Properties predicted by machine learning for materials that may not exist (not simulated directly).

1. amorphous B$_{2}$O$_{3}$/CaO/Y$_{2}$O$_{3}$-doped SiO$_{2}$ (9.7 mol% B$_{2}$O$_{3}$, 4.5 mol% CaO and 4 mol% Y$_{2}$O$_{3}$): ML-DFT-r2SCAN (remark: a learned potential made the glass) static dielectric constant 4.80
2. amorphous Zn62Ge18W14In6 oxide: ML-DFT-r2SCAN (remark: a learned potential made the glass) static dielectric constant 12.6
3. a-Si₀.₇₄Y₀.₂₆O₁.₈₇: ML-DFT-r2SCAN (remark: a learned potential made the glass) static dielectric constant 6.90
4. amorphous Ge48Al39Ta13 oxide: ML-DFT-r2SCAN (remark: a learned potential made the glass) static dielectric constant 8.4
5. a-Al₀.₈₆P₀.₁₄O₁.₆₄: ML-DFT-r2SCAN (remark: a learned potential made the glass) static dielectric constant 7.44
6. a-AlZrHfYOxNy (Al:Zr:Hf:Y = 47:26:22:5, O:N = 55:45): ML-DFT-r2SCAN (remark: a learned potential made the glass) static dielectric constant 18.2
7. a-As₀.₄₉Se₀.₂₃S₀.₂₈: ML-DFT-r2SCAN (remark: a learned potential made the glass) static dielectric constant 10.3
8. amorphous Si67Ti23Mg10 oxynitride with 52% N: ML-DFT-r2SCAN (remark: a learned potential made the glass) static dielectric constant 10.7
9. a-Hf₀.₇₅W₀.₂₅O₂.₂₅: ML-DFT-r2SCAN (remark: a learned potential made the glass) static dielectric constant 16.0
10. a-In₀.₄₇Zn₀.₂₉Hf₀.₂₄O₁.₄₇₅: ML-DFT-r2SCAN (remark: a learned potential made the glass) static dielectric constant 16.7
11. a-Y₀.₄₉Al₀.₃Si₀.₂₁O₁.₆₀₅: ML-DFT-r2SCAN (remark: a learned potential made the glass) static dielectric constant 12.2
12. a-Ti₀.₄₂La₀.₄₂Hf₀.₁₆O₁.₇₉: ML-DFT-r2SCAN (remark: a learned potential made the glass) static dielectric constant 24.2